| Compound | Symmetry | Case | Functional | Remark | Result |
|---|---|---|---|---|---|
| NaYV2O6 | Pmc21 | - | ML-r2SCAN meta-GGA | - | estimated band gap E$_{g}$ 0.00 eV |
| ordered ZnTe$_{0.5}$Se$_{0.5}$ | P$\bar{4}$m2, No. 115 | point defect $\mathrm{Sr_{Se}}$ | ML-HSE06 hybrid DFT | further charges may be stable | (-1/0) CTL above the VBM 1.53 eV |
| B$_{6}$Ba$_{9}$CdHf$_{4}$O$_{27}$ | R$\bar{3}$, No. 148 | - | ML-r2SCAN meta-GGA | - | static dielectric constant κ 16.5 |
| amorphous Lu0.6Hf0.4O1.7 on 4H-SiC | - | - | ML-r²SCAN with hybrid band edges | a learned potential made the glass; this method failed a lab check | electron barrier height 0.43 eV |
| potassium chloride (110)–palladium(001) interface | - | - | ML-r²SCAN+rVV10 with HSE06 band edges | - | electron barrier height 2.85 eV |
| CuUO2F4 | P-1 | - | ML-r2SCAN meta-GGA | - | estimated band gap E$_{g}$ 1.37 eV |
| monolayer molybdenum disulfide covered by a-Nb$_{0.9}$Sm$_{0.1}$O$_{1.75}$N$_{0.44}$ | - | - | ML-r²SCAN with hybrid band edges | a learned potential made the glass; this method failed a lab check; 4f levels left out | electron barrier height 0.33 eV |
| PbTi$_{0.25}$Zr$_{0.75}$O$_{3}$/barium stannate heterostructure on GdScO$_{3}$(001) | - | - | an ML model of a dielectric-dependent hybrid + spin-orbit coupling | this method failed a lab check | electron barrier from PbZr$_{0.75}$Ti$_{0.25}$O$_{3}$ into BaSnO$_{3}$ -1.07 eV |
| 4H-SiC covered by a-Sn$_{0.7}$Ti$_{0.3}$O$_{1.3}$ | - | - | ML-r²SCAN with hybrid band edges | a learned potential made the glass; this method failed a lab check | electron barrier height -0.81 eV |
| indium arsenide covered by a-Ga$_{0.9}$Sc$_{0.1}$O$_{1.5}$ | - | - | ML-r²SCAN with hybrid band edges | a learned potential made the glass; this method failed a lab check | electron barrier height 1.49 eV |
| Y3Ir2AuZn3 | P4mm | - | ML-r2SCAN meta-GGA | - | Drude plasma energy ħΩ_p 3.85 eV |
| Ti6AuSb | Pm-3 | - | ML-r2SCAN meta-GGA | - | estimated band gap E$_{g}$ 0.00 eV |
| AlP$_{0.8125}$As$_{0.1875}$/Al$_{0.25}$Ga$_{0.75}$As$_{0.125}$Sb$_{0.875}$ heterostructure on GaAs(001) | - | - | ML-HSE06 + spin-orbit coupling | this method failed a lab check | hole barrier from AlAs$_{0.1875}$P$_{0.8125}$ into Al$_{0.25}$Ga$_{0.75}$As$_{0.125}$Sb$_{0.875}$ -1.73 eV |
| CdNa$_{2}$S$_{4}$Si | I$\bar{4}$, No. 82 | - | ML-r²SCAN+rVV10 | - | conduction-band effective mass 0.33 m0 |
| SiSe4 | P-4 | temperature: 300 | ML-r2SCAN meta-GGA | - | average LTC at 300 K excluding isotope scattering, from r2SCAN Boltzmann transport calculations 1.73 W/(m K) |
| hafnium carbide (110)–zinc(0001) interface | - | - | ML-r²SCAN+rVV10 | this method failed a lab check | work of interfacial separation per unit area 3.03 J/m² |